Estimates for ideal, clean interfaces

When Hf3Si2(100) (P4/mbm) with an Y3Ge5(010) (Fdd2) overlayer is calculated with ML-predicted r2SCAN+rVV10, the work of separation W_sep is 2.57 J/m2.